Task: estimate the ML-r2SCAN+rVV10 result for Al16H24Cl2P2O4 (P-1).
Answer: universal anisotropy factor A_U 2.27

Task: estimate the ML-r2SCAN result for Ta5V6Ga4Si20 (P4/nmm).
Answer: universal anisotropy factor A_U 0.125

Task: estimate the ML-r2SCAN result for CaScNi2Al4 (Amm2).
Answer: universal anisotropy factor A_U 0.78

Q: What does ML-r2SCAN give for CaLaRh2Al (Imm2)?
A: The universal anisotropy factor A_U is 0.62.

Q: What does ML-r2SCAN give for AlTl3Si6Se6 (Fdd2)?
A: The universal anisotropy factor A_U is 1.06.

Task: estimate the ML-r2SCAN+rVV10 result for Ca4GeN4 (P-43n).
Answer: universal anisotropy factor A_U 0.45

Task: estimate the ML-r2SCAN result for CrV2O7 (I-4m2).
Answer: universal anisotropy factor A_U 1.16

Task: estimate the ML-r2SCAN result for Au5In3 (I4/mcm).
Answer: universal anisotropy factor A_U 0.96

Q: What does ML-r2SCAN give for Mg2FeC (Pnma)?
A: The universal anisotropy factor A_U is 0.63.

Q: What does ML-r2SCAN give for Sr3Ga2Sn2 (Immm)?
A: The universal anisotropy factor A_U is 0.252.

Task: estimate the ML-r2SCAN result for MgNi2Ga (P4/mmm).
Answer: universal anisotropy factor A_U 7.4

Task: estimate the ML-r2SCAN+U result for Ba4FeBi2BO10 (R-3).
Answer: universal anisotropy factor A_U 0.47

Task: estimate the ML-r2SCAN result for ordered Sr2.5Ca0.5GeP4 (P-1).
Answer: universal anisotropy factor A_U 0.31

Q: What does ML-r2SCAN give for Zr2ZnSiAg4 (I-4m2)?
A: The universal anisotropy factor A_U is 2.20.

Q: What does ML-r2SCAN+U give for CsFeBSb3O11 (Pnma)?
A: The universal anisotropy factor A_U is 0.29.

Q: What does ML-r2SCAN give for Zr8Sc3Zn3In2 (Pn-3)?
A: The universal anisotropy factor A_U is 0.205.

Q: What does ML-r2SCAN give for NiPd4Ga5 (P4/mmm)?
A: The universal anisotropy factor A_U is 3.7.

Q: What does ML-r2SCAN give for Co3Y7 (Amm2)?
A: The universal anisotropy factor A_U is 0.230.

Task: estimate the ML-r2SCAN result for Y3IrAl3Si2 (P-62m).
Answer: universal anisotropy factor A_U 0.269

Task: estimate the ML-r2SCAN+U result for ZrTi2O5 (P2/c).
Answer: universal anisotropy factor A_U 0.36

Task: estimate the ML-r2SCAN result for Mn2I (C2/m).
Answer: universal anisotropy factor A_U 1.48

Task: estimate the ML-r2SCAN result for AlHf3F15 (R-3c).
Answer: universal anisotropy factor A_U 1.20

Task: estimate the ML-r2SCAN result for ZnNi3Se4 (P-4m2).
Answer: universal anisotropy factor A_U 0.79

Q: What does ML-r2SCAN give for Li5In4 (Immm)?
A: The universal anisotropy factor A_U is 1.49.

Q: What does ML-r2SCAN+U give for SrCrP2O7 (P2_1/c)?
A: The universal anisotropy factor A_U is 0.57.

Q: What does ML-r2SCAN give for MoNi5Ga4 (P4/mmm)?
A: The universal anisotropy factor A_U is 3.0.

Task: estimate the ML-r2SCAN result for AuInGe (P4/nmm).
Answer: universal anisotropy factor A_U 0.99

Q: What does ML-r2SCAN give for Mg4Nb2CuNi2Pt11 (P4/mmm)?
A: The universal anisotropy factor A_U is 0.53.

Q: What does ML-r2SCAN give for Sc5Mo4Cu (I-4)?
A: The universal anisotropy factor A_U is 0.33.

Q: What does ML-r2SCAN give for Ni6Zn2C (P4/mmm)?
A: The universal anisotropy factor A_U is 0.50.

Q: What does ML-r2SCAN give for Mn3AlB (Pm-3m)?
A: The universal anisotropy factor A_U is 0.53.

Task: estimate the ML-r2SCAN result for La6MgTa14Ag3 (R-3m).
Answer: universal anisotropy factor A_U 0.48